Estimates for ideal, clean interfaces

Q: What does ML-estimated r2SCAN+rVV10 give for the ScPt(111)/Bi2Se3(0001) interface (remark: this method failed a lab check: work of separation)?
A: The interfacial work of separation is 1.75 J/m².